Estimates for ideal, clean interfaces

[ML-estimated r2SCAN+rVV10] NiAl(110) grown on Co2AlSi2(11-20): work of separation = 3.1 J/m²